Machine-learning estimates, not calculations

Calculations on Pm-3m CoGa(110)/Cmcm NiB(111) with ML-estimated r2SCAN+rVV10 yield an interfacial work of separation of 3.55 J/m2.
Calculations on Fm-3m Pd(111)/Pm-3m LaMg(111) with ML-estimated r2SCAN+rVV10 yield an interfacial work of separation of 3.83 J/m2.
With ML-estimated r2SCAN+rVV10, we obtain for Pm-3m AuZn(100)/Fm-3m ZrC(100) an interfacial work of separation of 2.51 J/m2.
Calculations on YB2(10−11) (aluminium diboride structure) covered by Ba(110) with ML-estimated r2SCAN+rVV10 (remark: this method has passed no lab check, and failed one on pairs that react) yield an interfacial work of separation of 1.41 J/m2.
Calculations on I4/mmm TiGa3(112)/R-3 ZnPtF6(01-12) with ML-estimated r2SCAN+rVV10 (remark: this method failed a lab check: work of separation) yield an interfacial work of separation of 1.46 J/m2.
Calculations on Pm-3m TiTc(100)/I4/mmm Pa(101) with ML-estimated r2SCAN+rVV10 yield an interfacial work of separation of 6.19 J/m2.
Calculations on P6/mmm AlB2(0001)/4H SiC(10-10) with ML-estimated r2SCAN+rVV10 (remark: this method failed a lab check: work of separation) yield an interfacial work of separation of 3.1 J/m2.
Calculations on Pm-3m Ti3AlN(111) on Fddd Ag2SeO4(001) with ML-estimated r2SCAN+rVV10 (remark: this method failed a lab check: work of separation) yield an interfacial work of separation of 5.29 J/m2.